# Properties predicted by machine learning for known or invented materials (not calculations)

When Ba and Al on each other's sites in BaMnAl4 (space group Pmma) (charge: 0) is calculated with ML-r²SCAN, the energy required to interchange two atoms on nearby lattice sites is 3.2 eV.